| crystal | method | remark | work of adhesion (Wad) [J m⁻²] |
|---|---|---|---|
| Hf3Te2 bilayer | ML-r²SCAN+rVV10 | this method failed a lab check | 0.459 |
| CrGeNb bilayer | ML-r²SCAN+rVV10 | this method failed a lab check | 0.402 |
| SnPHO3 bilayer | ML-r²SCAN+rVV10 | this method failed a lab check | 0.320 |
| CaSrP2Se6 bilayer | ML-r²SCAN+rVV10 | this method failed a lab check | 0.236 |
| MnBi2Te4 bilayer | ML-r²SCAN+rVV10 | this method failed a lab check | 0.301 |
| AuMn2Te3 bilayer | ML-r²SCAN+rVV10 | this method failed a lab check | 0.408 |
| WS2 bilayer | ML-r²SCAN+rVV10 | this method failed a lab check | 0.344 |
| CaPS3 bilayer | ML-r²SCAN+rVV10 | this method failed a lab check | 0.203 |
| bilayer LiNH3I | ML-r²SCAN+rVV10 | this method failed a lab check | 0.272 |
| bilayer TaNi2Te3 | ML-r²SCAN+rVV10 | this method failed a lab check | 0.354 |
| Ni2AsS2 bilayer | ML-r²SCAN+rVV10 | this method failed a lab check | 0.454 |
| Mg2Pt(OH)6 bilayer | ML-r²SCAN+rVV10 | this method failed a lab check | 0.713 |
| two-layer TiBr3 (bulk space group 151) | ML-r²SCAN+rVV10 | this method failed a lab check | 0.191 |
| InI3 bilayer | ML-r²SCAN+rVV10 | this method failed a lab check | 0.185 |
| bilayer CdC4N2H4Cl2 | ML-r²SCAN+rVV10 | this method failed a lab check | 0.323 |
| bilayer MgMoTeO6 | ML-r²SCAN+rVV10 | this method failed a lab check | 0.513 |
| bilayer Na2MoS4 | ML-r²SCAN+rVV10 | this method failed a lab check | 0.227 |
| VSbSe3 bilayer | ML-r²SCAN+rVV10 | this method failed a lab check | 0.323 |
| InSiAs3 bilayer | ML-r²SCAN+rVV10 | this method failed a lab check | 0.333 |
| Bi2Te bilayer | ML-r²SCAN+rVV10 | this method failed a lab check | 0.341 |
| bilayer GaSeTe | ML-r²SCAN+rVV10 | this method failed a lab check | 0.277 |
| two-layer As2S3 (bulk space group 2) | ML-r²SCAN+rVV10 | this method failed a lab check | 0.261 |
| NbNi2S3 bilayer | ML-r²SCAN+rVV10 | this method failed a lab check | 0.359 |
| MnSeS4 bilayer | ML-r²SCAN+rVV10 | this method failed a lab check | 0.300 |
| Cu2I(OH)3 bilayer | ML-r²SCAN+rVV10 | this method failed a lab check | 0.606 |
| RuOCl2 bilayer | ML-r²SCAN+rVV10 | this method failed a lab check | 0.270 |
| Li2Pt(OH)6 bilayer | ML-r²SCAN+rVV10 | this method failed a lab check | 0.720 |
| TiMoS4 bilayer | ML-r²SCAN+rVV10 | this method failed a lab check | 0.347 |
| GeAsSe bilayer | ML-r²SCAN+rVV10 | this method failed a lab check | 0.272 |
| CrTiSe bilayer | ML-r²SCAN+rVV10 | this method failed a lab check | 0.451 |
| Hf5As2Se4 bilayer | ML-r²SCAN+rVV10 | this method failed a lab check | 0.390 |
| Mg2Fe2Se5 bilayer | ML-r²SCAN+rVV10 | this method failed a lab check | 0.299 |